ML estimates for real and hypothetical materials

According to ML-HSE06, barium metatantalate (space group C2221) has an ion-clamped dielectric constant of 4.18.

According to ML-r2SCAN and r2SCAN+rVV10, SrGdCuTe2S (space group Cmcm) has an ion-clamped dielectric constant of 8.2.